Surrogate-model predictions

Ni (100) grown on InF3 (0001) by ML-estimated r2SCAN+rVV10 (remark: this method failed a lab check: work of separation) -> work of separation per unit area 1.04 J m⁻²
P42/mnm RuO2(101) on Pm-3n Cr3Si(100) by ML-estimated r2SCAN+rVV10 -> work of separation per unit area 3.77 J m⁻²
Sr (001) on rock salt-structured HfC (001) by ML-estimated r2SCAN+rVV10 (remark: this method has passed no lab check, and failed one on pairs that react) -> interface separation energy 1.24 J m⁻²
LaPt2 (100) grown on CaSe (100) by ML-estimated r2SCAN+rVV10 (remark: this method failed a lab check: work of separation) -> work of separation per unit area 0.96 J m⁻²
Pt3Ge (101) grown on Tm2O2S (0001) by ML-estimated r2SCAN+rVV10 (remark: this method failed a lab check: work of separation) -> work of separation per unit area 1.35 J m⁻²
RhTe (10-10) grown on Hf (10-11) by ML-estimated r2SCAN+rVV10 -> work of separation per unit area 3.47 J m⁻²
ferroelectric orthorhombic ZrO2 (110) grown on ScAlO3 (100) by ML-estimated r2SCAN+rVV10 -> work of separation per unit area 2.47 J m⁻²
Rh (111) grown on β-W (111) by ML-estimated r2SCAN+rVV10 -> work of separation per unit area 5.82 J m⁻²
WC (11-20) grown on Ti2GaN (0001) by ML-estimated r2SCAN+rVV10 -> work of separation per unit area 5.16 J m⁻²
Tc (0001) grown on Y5Ge3 (0001) by ML-estimated r2SCAN+rVV10 -> work of separation per unit area 3.2 J m⁻²
VB (010) grown on Ti3SiC2 (0001) by ML-estimated r2SCAN+rVV10 -> work of separation per unit area 5.28 J m⁻²
P63/mmc Tc(10-11) on Fm-3m PtSn2(110) by ML-estimated r2SCAN+rVV10 -> work of separation per unit area 3.2 J m⁻²